# Neural-network predictions for known or invented materials

Calculations on NpSm6O12 (0001) [R-3] with ML-r2SCAN (remark: 4f levels left out) yield a valence band maximum below the vacuum level of 5.4 eV.

Calculations on Gd4Sc6O15 [Ima2] with ML-r2SCAN yield a m_h of 3 m0.